Estimated by a model fitted to DFT

We ran estimated r2SCAN+rVV10 on MgV$_{2}$O$_{6}$(001) with a HgF$_{2}$(110) overlayer and found that its work of separation is 0.67 J/m².